# Machine-learning estimates for real and hypothetical materials (not calculations)

[ML-r2SCAN+rVV10] F-43m GaP(110) on P4mm BaTiO3(210): interface dipole = 1.93 eV
[ML-r2SCAN+rVV10] P6/mmm TaB2(0001) on P4/nmm AgLaOS(001): interface dipole = 1.11 eV
[ML-r2SCAN+rVV10] I4/mmm Pt2Si(101) on P63/mmc WSe2(0001): interface dipole = 0.62 eV
[ML-r2SCAN+rVV10] Fm-3m LaMg3(100) on Fm-3m NaF(100): interface dipole = 2.15 eV
[ML-r2SCAN+rVV10] F-43m CdTe(100) on I-42m Cu2ZnGeSe4(001): interface dipole = 0.35 eV
[ML-r2SCAN+rVV10] BiOF(001) [P4/nmm] covered by MgSiN₂(100) [Pna2₁]: interface dipole = 0.67 eV
[ML-r2SCAN+rVV10] Pnma Ca2SiO4(010) on Pca21 ZrO2(100): interface dipole = -2.07 eV
[ML-r2SCAN+rVV10] Pnma LaYO3(110) on I4/mmm SnF4(001): interface dipole = -2.95 eV
[ML-r2SCAN+rVV10] PbF₂(111) [Fm3̄m] covered by Pd₃B(001) [Pnma]: interface dipole = 0.59 eV
[ML-r2SCAN+rVV10] Fm-3m NaF(100) on F-43m ErNiSb(100): interface dipole = -2.29 eV
[ML-r2SCAN+rVV10] C2/c Nb2O5(100) on P3221 GeO2(10-10): interface dipole = -0.35 eV
[ML-r2SCAN+rVV10] Ca₂Ge(100) [Pnma] covered by DyNiSb(100) [F4̄3m]: interface dipole = 1.56 eV
[ML-r2SCAN+rVV10] SrF₂(110) [Fm3̄m] covered by CuAu(101) [P4/mmm]: interface dipole = 1.65 eV
[ML-r2SCAN+rVV10] GeS(100) [Pnma] covered by Ba₂Bi₂O₅(011) [P2₁/c]: interface dipole = -2.05 eV
[ML-r2SCAN+rVV10] SiC(110) [F4̄3m] covered by CoSi₂(111) [Fm3̄m]: interface dipole = 0.23 eV
[ML-r2SCAN+rVV10] Si₃Ge(112) [P4̄m2] [diamond structure (110)] covered by InNbO₄(010) [P2/c]: interface dipole = -0.83 eV
[ML-r2SCAN+rVV10] RbCl(100) [Fm3̄m] covered by NdB₆(111) [Pm3̄m]: interface dipole = 1.16 eV
[ML-r2SCAN+rVV10] RbPrSe₂(101̄4) [R3̄m] covered by CaMg₂As₂(0001) [P3̄m1]: interface dipole = 0.24 eV
[ML-r2SCAN+rVV10] Pbcn CaNb2O6(100) on P63/mmc BN(0001): interface dipole = -0.26 eV
[ML-r2SCAN+rVV10] P-1 Ca2V2O7(001) on P63/mmc MoS2(0001): interface dipole = -0.04 eV
[ML-r2SCAN+rVV10] Li₂S(111) [Fm3̄m] covered by BaNb₄O₆(100) [P4/mmm]: interface dipole = 1.17 eV
[ML-r2SCAN+rVV10] Ge₂Sb₂Te₅(0001) [P3̄m1] covered by ZrGeO₄(001) [I4₁/a]: interface dipole = 0.16 eV
[ML-r2SCAN+rVV10] UO₂F₂(0001) [R3̄m] covered by Ta₄AlC₃(0001) [P6₃/mmc]: interface dipole = -1.75 eV
[ML-r2SCAN+rVV10] SrTiO₃(100) [Pm3̄m] covered by Cu₂O(110) [Pn3̄m], lattice match 2: interface dipole = 0.15 eV